Surrogate-model predictions

surrogate HSE06 gives Mg substituting for Ga in the first coordination shell of the As-on-Ga substitution in wurtzite GaN a binding energy for As_Ga(0) + Mg_Ga(-1) → As_Ga–Mg_Ga(-1) of 0.19 eV.